Learned estimates of DFT results for real and hypothetical materials (not calculations)

Calculations on a neutral missing Sb atom (VSb) in Ba2YSbO6 (space group #12) (Sb-rich) with ML-r2SCAN yield a formation enthalpy of 12.16 eV.
With ML-r²SCAN+rVV10, we obtain for a neutral missing Se atom (VSe) in CsSbSe2 (space group #2) (Se-rich) a formation enthalpy of 1.50 eV.
Calculations on a neutral missing N atom (VN) in CdZr4N5 (space group #87) (N-rich) with ML-r2SCAN yield a formation enthalpy of 2.93 eV.
With ML-r²SCAN+U, we obtain for a neutral missing Sr atom (VSr) in SrNiO3 (strontium nickelate) (space group #160) (Sr-rich) a formation enthalpy of 10.26 eV.
Calculations on a neutral missing Sr atom (VSr) in Co3SrF10 (space group #63) (Sr-rich) with ML-r2SCAN yield a formation enthalpy of 11.24 eV.
Calculations on a neutral missing Sb atom (VSb) in ordered In0.25Al0.75Sb (space group #215) (Sb-rich) with ML-r²SCAN+rVV10 yield a formation enthalpy of 3.63 eV.
Calculations on a neutral missing Zn atom (VZn) in Pd3CuZn6 (space group #11) (Zn-rich) with ML-r2SCAN yield a formation enthalpy of 0.80 eV.
Calculations on a neutral B vacancy in Ac3WB7 (space group R-3m) (B-rich) with ML-r2SCAN yield a formation enthalpy of 2.13 eV.
With ML-r2SCAN, we obtain for a neutral missing Ba atom (VBa) in BaLaO(BO3) (space group #62) (Ba-rich) a formation enthalpy of 9.34 eV.
Calculations on a neutral missing Ta atom (VTa) in ZrTaN3 (space group #148) (Ta-rich) with ML-r2SCAN yield a formation enthalpy of 10.13 eV.
With ML-r2SCAN, we obtain for a neutral missing vanadium atom (Va(V)) in HfNp3V2Si4 (space group #63) (V-rich) a formation enthalpy of 1.99 eV.
With ML-r2SCAN, we obtain for a neutral missing C atom (VC) in Ca3Hf2C5 (space group #12) (C-rich) a formation enthalpy of 1.36 eV.
With ML-r2SCAN, we obtain for a neutral missing Cu atom (VCu) in Cu2MgSnS4 (copper magnesium tin sulfide) (space group #121) (Cu-rich) a formation enthalpy of 0.72 eV.
With ML-r2SCAN, we obtain for a neutral missing K atom (VK) in KCoMnTe2 (space group #9) (K-rich) a formation enthalpy of 2.23 eV.
Calculations on a neutral missing Se atom (VSe) in Y4BiSe3 (space group #221) (Se-rich) with ML-r2SCAN yield a formation enthalpy of 4.28 eV.
With ML-r2SCAN, we obtain for a neutral missing B atom (VB) in Mn2B (dimanganese boride) (space group #2) (B-rich) a formation enthalpy of 1.79 eV.
With ML-r2SCAN, we obtain for a neutral N vacancy in MgZnSi2N4 (space group Pc) (N-rich) a formation enthalpy of 5.42 eV.
With ML-r2SCAN, we obtain for a neutral missing La atom (VLa) in La3LuO6 (space group #148) (La-rich) a formation enthalpy of 12.73 eV.
With ML-r2SCAN, we obtain for a neutral missing Bi atom (VBi) in Na2LaBiTe4 (space group #10) (Bi-rich) a formation enthalpy of 3.32 eV.
Calculations on a neutral missing Se atom (VSe) in Si2Se3 (space group #62) (Se-rich) with ML-r2SCAN yield a formation enthalpy of 1.70 eV.
Calculations on a neutral Ta vacancy in Ta2Pd2C (space group P-3m1) (Ta-rich) with ML-r2SCAN yield a formation enthalpy of 3.05 eV.
With ML-r²SCAN+rVV10, we obtain for a neutral missing Se atom (VSe) in Na3Ca2TaSe6 (space group #12) (Se-rich) a formation enthalpy of 3.74 eV.
With ML-r2SCAN, we obtain for a neutral Se vacancy in Pd2Se3 (space group R-3m) (Se-rich) a formation enthalpy of 1.33 eV.
With ML-r2SCAN, we obtain for a neutral missing O atom (VO) in Sr4CaNb3O12 (space group #115) (O-rich) a formation enthalpy of 6.16 eV.